Estimates for ideal, clean interfaces

| Crystal | Theory | Remark | Work of separation (WoS) [J m⁻²] |
|---|---|---|---|
| hexagonal Hf₅Si₃(0001)/A-type Nd₂O₃(01-11) interface | estimated r2SCAN+rVV10 | this method failed a lab check: work of separation | 1.95 |
| tetragonal ThOTe(001)/tetragonal BaCu₂O₂(001) interface | estimated r2SCAN+rVV10 | - | 0.69 |